# Estimates from a network trained on simulations for possibly hypothetical materials (not simulated directly)

Al2GeO5 [No. 2], V_O; ML-r2SCAN with HSE06 band edges (remark: further charges may be stable); (+1/0) defect level above the top of the valence band 2.52 eV